Values estimated by a neural network for materials that may not exist (not calculations).

ML ZrS2 on a PtTe electrode by ML-r2SCAN+rVV10 => unrelaxed interfacial cleavage energy 0.3 J/m²
ML WS2 on a Ni(111) electrode by ML-r2SCAN+rVV10 => unrelaxed interfacial cleavage energy 1.2 J/m²
ML GaSe on a TiC(100) electrode by ML-r2SCAN+rVV10 => unrelaxed interfacial cleavage energy 0.4 J/m²
ML ZrS3 on a Cu(100) electrode by ML-r2SCAN+rVV10 => unrelaxed interfacial cleavage energy 2.1 J/m²
ML Bi2Te3 on a W(110) electrode by ML-r2SCAN+rVV10 => unrelaxed interfacial cleavage energy 3.3 J/m²
ML WSSe (S side down) on a Tl(0001) electrode by ML-r2SCAN+rVV10 => unrelaxed interfacial cleavage energy 0.5 J/m²
ML PtTe2 on a HfSiS electrode by ML-r2SCAN+rVV10 => unrelaxed interfacial cleavage energy 0.3 J/m²
ML MoSSe (S side down) on a Ru(0001) electrode by ML-r2SCAN+rVV10 => unrelaxed interfacial cleavage energy 1.7 J/m²
ML MoS2 on a NbSe2 electrode by ML-r2SCAN+rVV10 => unrelaxed interfacial cleavage energy 0.3 J/m²
ML GaTe on a Re(10-10) electrode by ML-r2SCAN+rVV10 => unrelaxed interfacial cleavage energy 2.0 J/m²
monolayer GeSe on Ni(100) by ML-r2SCAN+rVV10 => unrelaxed interfacial cleavage energy 3.5 J/m²
ML WSSe (S side down) on a Nb2CS2 electrode by ML-r2SCAN+rVV10 => unrelaxed interfacial cleavage energy 0.3 J/m²